Estimates from a network trained on simulations for materials that may not exist (not first-principles results)

Formula & Symmetry & Theory & Largest magnetic moment from the spin density integrated over an atomic sphere [μB] \\
\hline
RhHg4Sn3V12Rb2 & No. 47 & ML-r2SCAN & 1.6 \\
FeAgLuSrO6 & No. 7 & ML-r2SCAN+U & 3.2 \\
Pd2VTa & No. 123 & ML-r2SCAN & 1.7 \\
CoTaHfSi2 & No. 12 & ML-r2SCAN & 0.6 \\
Co8BaP4 & No. 87 & ML-r2SCAN & 1.1 \\
La2Mn2S5 & C2/m & ML-r2SCAN & 4.2 \\
Pd8VMg2 & No. 12 & ML-r2SCAN & 1.6 \\
IrAuSi & No. 176 & ML-r2SCAN & 0.2 \\
ScFe2B2Ag & No. 139 & ML-r2SCAN & 1.9 \\
NaIr2O13P3 & No. 2 & ML-r2SCAN+U & 0.7 \\
Pt4IrFeY2 & No. 38 & ML-r2SCAN & 3.3 \\
Fe7O4F13 & No. 14 & ML-r2SCAN+U & 4.0 \\
MgCoSn(PO4)3 & R3c & ML-r2SCAN+U & 3.1 \\
Ag2Ni6O & No. 139 & ML-r2SCAN & 0.7 \\
YGd3O6 & No. 148 & ML-r2SCAN & 6.9 \\
Cu2Y7S2 & No. 81 & ML-r2SCAN & 0.1 \\
BaV3O6 & R-3 & ML-r2SCAN+U & 1.5 \\
Na12Co4O25C8Cl3 & No. 2 & ML-r2SCAN+U & 2.7 \\
Sc2MgCu3 & P4/mmm & ML-r2SCAN & 0.3 \\
AlZnRu2Co2Hf2 & No. 115 & ML-r2SCAN & 1.1 \\
Fe2HfSb2 & No. 139 & ML-r2SCAN & 2.3 \\
Ta4MnSe2S4 & No. 10 & ML-r2SCAN & 4.1 \\
Ir3Co & No. 194 & ML-r2SCAN & 2.0 \\
Cu12Ga3AsSe2 & No. 123 & ML-r2SCAN & 0.4 \\
ZnNi6Ge & No. 187 & ML-r2SCAN & 0.5 \\
Ta2EuO6 & No. 62 & ML-r2SCAN & 6.7 \\
Sn6Np & No. 221 & ML-r2SCAN & 3.8 \\
Co3Sr3P5 & No. 2 & ML-r2SCAN & 0.9 \\
RuMnPd2P2 & No. 72 & ML-r2SCAN & 3.1 \\
BiVBaO6 & No. 163 & ML-r2SCAN & 0.8 \\
Fe2In3Ti2I5Br10 & No. 6 & ML-r2SCAN+U+rVV10 & 3.6 \\
Cu6Ta2CSe4Cl5 & No. 139 & ML-r2SCAN & 0.3 \\